Surrogate-model predictions

polar orthorhombic HfO2, Li on Hf's site next to a vacancy of O by surrogate HSE06 -> pair binding energy for a Fermi level at the conduction band's bottom -0.54 eV